# Surrogate-model predictions for possibly hypothetical materials (not first-principles results)

compound	space group	system	theory	remark	result
a-S₀.₅₄Si₀.₁₉Se₀.₁₈Ga₀.₀₉	-	-	ML-r2SCAN+D3	a learned potential made the glass	formation energy per atom -0.44 eV atom⁻¹
La6Ce3N10	Cm	interstitial N	ML-HSE06	further charges may be stable	(0/-) acceptor level above the valence band 1.16 eV
Ba3MgNb2O9	P-3m1	interstitial H, in the growth that favours it most	ML-r2SCAN with HSE06 band edges	further charges may be stable	formation energy for EF in the middle of the band gap 0.44 eV
β-AlGaO3/β-Al1.5In0.5O3 on β-Ga2O3(010)	-	-	an ML model of a dielectric-dependent hybrid + spin-orbit coupling	this method failed a lab check	VBM of β-AlGaO₃ relative to β-Al₁.₅In₀.₅O₃ 0.24 eV
(Ba,U)Ox-inserted amorphous SiO₂/HfO₂ (inserted cations: 75% Ba, 25% U)	-	-	ML-r2SCAN	a learned potential made the glass; this method failed a lab check; the HfO2 is largely crystalline	ΔVT -0.906 V
K0.5Na0.5SbO3/PbHf0.25Ti0.75O3 on NaNbO3(001)	-	-	an ML model of a dielectric-dependent hybrid + spin-orbit coupling	this method failed a lab check	CBM of PbHf₀.₂₅Ti₀.₇₅O₃ relative to K₀.₅Na₀.₅SbO₃ 1.69 eV
Nb	P4132	dilute Al solute	ML-r2SCAN	-	dissolution energy from the elemental solute -0.89 eV
orthorhombic Ag₂O₃(010) deposited on tetragonal BaTiO₃(110)	-	-	ML-r2SCAN+rVV10 with HSE06 band edges	-	VBM of Ag₂O₃ relative to BaTiO₃ -0.09 eV
amorphous Ge34Te59S7	-	-	ML-r2SCAN with HSE06's shift	a learned potential made the glass; this method failed a lab check	estimated Tauc gap 0.52 eV
BL La₂GeI₂ (SG #166)	-	-	ML-r2SCAN+rVV10	this method failed a lab check	interfacial work of separation 0.197 J m-2
Rb₂Mo₃O₁₂Te	P31c	-	ML-HSE06	without LO-TO splitting	ω_max(Γ) 984 cm^-1
tetragonal InGaP₂(001) [zincblende (100)] deposited on B1 KF(100)	-	-	ML-r2SCAN+rVV10 with HSE06 band edges	-	VBM of InGaP₂ relative to KF 5.09 eV
cadmium vanadium sulfide Cd₃V₂S₈	R3̄m	hydrogen in an interstitial position (Hᵢ)	ML-DD-RSH-CAM	further charges may be stable	(+/0) donor level above the valence band 0.91 eV
NbY/HfO₂	-	-	ML-r2SCAN	a learned potential made the glass	unrelaxed work of separation 3.54 J m-2
zirconium ruthenium selenide ZrRuSe	F4̄3m	-	ML-HSE06	-	electronic dielectric constant 15.0
monolayer ZrS3 on Ir(111)	-	-	ML-r2SCAN+rVV10	-	unrelaxed work of separation W_sep 2.01 J m-2
Hf4Zr7TiC12	Amm2	(102) surface	ML-r2SCAN	-	work function Φ 4.00 eV
ML arsenene/Au(100)	-	-	ML-r2SCAN+rVV10	-	unrelaxed work of separation W_sep 0.96 J m-2
Be₂BaSi₂O₇	Cmcm	substitutional fluorine impurity at the oxygen site (FO)	ML-DD-RSH-CAM	further charges may be stable	(0/-) acceptor level above the valence band 7.59 eV
platinum gallium phosphide Pt₄GaP₃	Pmn2₁	-	ML-OFR2	-	estimated band-gap energy 0.00 eV
In0.4375Al0.1875Ga0.375As/Al0.9375Ga0.0625As on GaAs(001)	-	-	ML-HSE06 + spin-orbit coupling	this method failed a lab check	VBM of In₀.₄₃₇₅Al₀.₁₈₇₅Ga₀.₃₇₅As relative to Al₀.₉₃₇₅Ga₀.₀₆₂₅As 0.58 eV
bilayer of VOBr₂	-	-	ML-r2SCAN+rVV10	this method failed a lab check	interfacial work of separation 0.235 J m-2
Tb3CuSiSe7	P63	-	ML-r2SCAN	-	electron effective mass 0.67 mₑ
Sr(001) on NbC(001) (rock salt structure)	-	-	ML-r2SCAN+rVV10	this method failed a lab check	ideal work of separation (W_sep) 1.22 J m-2
bilayer of TaZrTe₅	-	-	ML-r2SCAN+rVV10	this method failed a lab check	interfacial work of separation 0.361 J m-2
Ba7InSi4Rh5	C2/m	(001) surface	ML-r2SCAN	-	work function Φ 2.29 eV
a-Te₀.₆₈Si₀.₃₂	-	-	ML-r2SCAN+rVV10	a learned potential made the glass	formation energy per atom 0.03 eV atom⁻¹
nickel protactinium oxide Ni₃Pa₂O₈	C2/m	temperature: 300	ML-r2SCAN	-	mean κ_lat at 300 K with no phonon–isotope scattering (r2SCAN phonon BTE) 7.6 W/mK
HfZrCuZn₄ intermetallic	P4̄3m	(111) surface	ML-BEEF-vdW, on RPBE's structures	-	H adsorption energy (BEEF-vdW) -0.64 eV
Sb contact to AlN(0001̄)	-	-	ML-r2SCAN	-	γ_int 1.94 J m-2
Na3AlTe3	Cmce	-	ML-r2SCAN+rVV10	-	formation energy from the elements -0.95 eV atom⁻¹
Fe₀.₅₉B₀.₂Al₀.₁₃Hf₀.₀₈ metallic glass	-	-	ML-r2SCAN	a learned potential made the glass	mass density ρm 7.56 g cm⁻³